Please note that all values here are machine-learned estimates of the indicated method's results, not actual calculations or measurements. Some random noise has been added.

We consider the interface between Pb(001) and TiO2-ended SrTiO3(001) (cubic perovskite structure) containing 6.6 Cl atoms per square nanometre (remark: this method failed a lab check: a work of adhesion's change between two substrates), for which the ML-estimated r2SCAN+rVV10 interfacial work of separation (both surfaces relaxed, impurity retained by the one that binds it more strongly) is 0.8 J/m2.
Method: ML-estimated r2SCAN; property: relaxed separation work; structure: the NiAl(110)/MgF2(100) (rutile structure) stack with an amount of F equivalent to 0.21 ML between the layers (remark: not checked against measurements); value: about 0.76 J/m2.
The ML-estimated r2SCAN+rVV10 number for the relaxed adhesion energy (work per area to split the interface, minimized over which surface keeps the impurity) of the Pt(111)/lithium metasilicate-type Li2SiO3(100) stack with 7.0 F atoms per square nanometre between the layers (remark: this method failed a lab check: a work of adhesion's change between two substrates) is about 0.5 J/m².
At the ML-estimated r2SCAN+rVV10 level, the relaxed separation energy per unit area for a layer of CuPd(110) on a substrate of YF3(001) (β-YF3 structure) with O at an areal density of 2.3 nm^-2 sandwiched between them (remark: this method failed a lab check: a work of adhesion's change between two substrates) is 0.9 J/m2.
We report the ML-estimated r2SCAN relaxed separation work for an interface holding 6.8 F atoms per square nanometre between Pd(001) and rutile-type SnO2(101) (remark: not checked against measurements) as 1.8 J/m².
The value we adopt for the ML-estimated r2SCAN+rVV10 separation energy per unit area (after relaxation, impurity kept on the side that minimizes the energy) of an interface holding 0.44 ML of B between NiAl(110) and Li2O(110) (antifluorite structure) (remark: this method failed a lab check: a work of adhesion's change between two substrates) is 2.5 J/m2.
